Neural-network predictions for materials that may not exist (not simulated directly)

compound; symmetry; theory; predicted E_g [eV]
Cs2WCl6; Fm-3m; ML-r²SCAN+rVV10; 0.50